{"formula": "Lu2Sr(WO4)2(TeO3)2", "sg": "P-1", "xc": "ML-r2SCAN and HSE06", "low-frequency dielectric constant": 13}